Estimated by a model fitted to DFT

Task: estimate the ML-r2SCAN+rVV10 result for the PdCu₃(100)/FeAl₃Si₂(001) interface.
Answer: work of separation 3.8 J/m²

Q: What does ML-r2SCAN+rVV10 give for the TiRe(110)/ditantalum silicide (211) interface?
A: The work of separation is 5.45 J/m².

Task: estimate the ML-r2SCAN+rVV10 result for the Sr₃SnO(100)/yttrium orthoaluminate (001) interface (remark: this method failed a lab check: work of separation).
Answer: work of separation 0.97 J/m²

Q: What does ML-r2SCAN+rVV10 give for P63/mmc Os(10-10) on P-3m1 SrMg2As2(10-11) (remark: this method failed a lab check: work of separation)?
A: The work of separation is 1.98 J/m².

Task: estimate the ML-r2SCAN+rVV10 result for the La₄Ti₃O₁₂(0001)/argon(111) interface.
Answer: work of separation 0.17 J/m²

Q: What does ML-r2SCAN+rVV10 give for the palladium(100)/Cu₂SnTe₃(121) interface?
A: The work of separation is 2.51 J/m².

Q: What does ML-r2SCAN+rVV10 give for the tungsten mononitride (101̄2)/TaVO₅(100) interface (remark: this method failed a lab check: work of separation)?
A: The work of separation is 1.32 J/m².

Q: What does ML-r2SCAN+rVV10 give for Fd-3m LaRh2(110) on Im-3m Li(110)?
A: The work of separation is 2.07 J/m².

Q: What does ML-r2SCAN+rVV10 give for the hexagonal niobium nitride (101̄0)/molybdenum monocarbide (101̄1) interface?
A: The work of separation is 3.54 J/m².

Task: estimate the ML-r2SCAN+rVV10 result for the hafnium nitride (100)/strontium stannate (001) interface (remark: this method failed a lab check: work of separation).
Answer: work of separation 3.27 J/m²

Task: estimate the ML-r2SCAN+rVV10 result for I4/m Ti4O5(001) on Pm-3m KHgF3(100) (remark: this method failed a lab check: work of separation).
Answer: work of separation 3.71 J/m²

Task: estimate the ML-r2SCAN+rVV10 result for the Co₂MnGa(110)/iron diselenide (101) interface (remark: this method failed a lab check: work of separation).
Answer: work of separation 2.12 J/m²

Q: What does ML-r2SCAN+rVV10 give for the HfIr₃(100)/YMg(100) interface?
A: The work of separation is 4.76 J/m².

Q: What does ML-r2SCAN+rVV10 give for the copper(110)/Ir₄Si₅(101̄) interface?
A: The work of separation is 3.24 J/m².

Task: estimate the ML-r2SCAN+rVV10 result for the Pt₆Si₅(001)/zirconium pentatelluride (010) interface.
Answer: work of separation 0.83 J/m²

Q: What does ML-r2SCAN+rVV10 give for the copper diselenide (010)/Ho₂O₂Se(011̄1) interface (remark: this method failed a lab check: work of separation)?
A: The work of separation is 0.46 J/m².